Machine-learning estimates, not calculations

## rock-salt InTe(100)/tetragonal MgF2(100) interface
estimated r2SCAN+rVV10 results
remark: this method failed a lab check: work of separation
work of separation: 0.2 J/m²

## tetragonal WSi2(001)/orthorhombic Zr2Se(010) interface
estimated r2SCAN+rVV10 results
work of separation: 3.2 J/m²

## cubic ScB12(110)/fcc Au(111) interface
estimated r2SCAN+rVV10 results
work of separation: 2.7 J/m²

## hexagonal Ta2AlC(0001)/tetragonal WSi2(110) interface
estimated r2SCAN+rVV10 results
work of separation: 5.2 J/m²

## cubic Pd3Sn(111)/hexagonal WN(10-10) interface
estimated r2SCAN+rVV10 results
work of separation: 1.5 J/m²

## cubic YP(100)/orthorhombic ZrPtGe(101) interface
estimated r2SCAN+rVV10 results
work of separation: 1.7 J/m²

## cubic BaMoO3(100)/cubic CuI(100) interface
estimated r2SCAN+rVV10 results
remark: this method failed a lab check: work of separation
work of separation: 0.8 J/m²

## cubic CoSi(111)/hexagonal Ti2AlC(0001) interface
estimated r2SCAN+rVV10 results
work of separation: 5.1 J/m²

## tetragonal V8N(100)/cubic TiC(100) interface
estimated r2SCAN+rVV10 results
work of separation: 4.5 J/m²

## FeB-type ZrGe(110)/orthorhombic Bi2SiO5(100) interface
estimated r2SCAN+rVV10 results
remark: this method failed a lab check: work of separation
work of separation: 2.3 J/m²

## CsCl-type NdZn(110)/hexagonal Zr(0001) interface
estimated r2SCAN+rVV10 results
work of separation: 2.7 J/m²

## hexagonal HfB2(0001)/tetragonal MoSi2(001) interface
estimated r2SCAN+rVV10 results
work of separation: 4.8 J/m²